{"formula": "ordered Zn0.8Hg0.2S", "sg": "I-4m2", "case": "lithium on the mercury site", "xc": "ML-r2SCAN with HSE06 band edges", "remark": "further charges may be stable", "transition level above valence band (0/-1) [eV]": 0.11}
{"formula": "Y3Ge5 on AlN(0001)", "xc": "ML-r2SCAN with HSE06 band edges", "remark": "this method failed a lab check", "electron barrier [eV]": 2.34}
{"formula": "film of RuO2 on 3C-SiC(001)", "xc": "ML-r2SCAN with HSE06 band edges", "remark": "this method failed a lab check", "electron barrier [eV]": 0.52}
{"formula": "YNiRhGa2 (001)", "sg": "I-4m2", "xc": "an ML model of the study of adsorption in HSE06 (starting from r2SCAN's structures)", "adsorption energy of S by HSE06 [eV]": -2.40}
{"formula": "Pd7Sc2Ta12Mo8Se8S32", "sg": "R3m", "case": "(0001) surface", "xc": "ML-BEEF-vdW, on RPBE's structures", "adsorption energy of OOH by BEEF-vdW [eV]": 4.29}
{"formula": "PbHf0.75Sn0.25O3/BiYO3 interface (substrate: KTaO3(001))", "xc": "an ML model of a dielectric-dependent hybrid + spin-orbit coupling", "remark": "this method failed a lab check", "hole barrier from the first layer into the second [eV]": -0.51}
{"formula": "lithium bromide (LiBr)", "sg": "Fm-3m", "case": "temperature: 300 K", "xc": "ML-r2SCAN", "isotopically pure lattice thermal conductivity [W/(m K)]": 2.70}
{"formula": "amorphous Y45Si35Ti20 oxynitride with 26% N", "xc": "ML-r2SCAN", "remark": "a learned potential made the glass", "predicted gap with tail states [eV]": 2.58}
{"formula": "C8H16N2O4", "sg": "P21/c", "xc": "ML-r2SCAN+rVV10", "formation energy [eV per atom]": -0.42}
{"formula": "Ag2MgGeS4", "sg": "I-4", "case": "fluorine on the sulfur site, Δμ at the growth limit of lowest defect ΔHf", "xc": "ML-r2SCAN with HSE06 band edges", "remark": "further charges may be stable", "formation energy with Fermi level in mid gap [eV]": 1.65}
{"formula": "Sc2MnTeO6 (010)", "sg": "P21/c", "xc": "an ML model of the study of adsorption in HSE06 (starting from r2SCAN's structures)", "adsorption energy of OH by HSE06 [eV]": 0.13}
{"formula": "LaNiH4", "sg": "Cmcm", "case": "neutral lanthanum vacancy, La-rich regime", "xc": "ML-r2SCAN", "formation energy [eV]": 3.59}